Approximate values: calculated results with some random noise added.

The approximate r2SCAN+rVV10 work of separation for Pb(001)/Pt2Si(100) is about 1.5 J/m².
The predicted work of separation for Ta(110) on Ta2O5(111) (B-type pentoxide structure) (remark: this method failed a lab check: a work of adhesion's change between two substrates), using approximate r2SCAN+rVV10, is 2.67 J/m².
If approximate r2SCAN+rVV10 is used for Ba2ZnSb2(010) (Ibam)/Ca2PI(0001) (R-3m), the resulting work of separation is 0.9 J/m².
Entry for Zn(0001) on TiO2-ended SrTiO3(001) (cubic perovskite structure) (remark: this method failed a lab check: a work of adhesion's change between two substrates): approximate r2SCAN+rVV10 work of separation = 0.15 J/m².
